- Ni2MnO5(OH) (Pmn21): ML-r2SCAN, quasi-harmonic to first order average linear CTE at 300 K (r2SCAN) 8 ppm/°C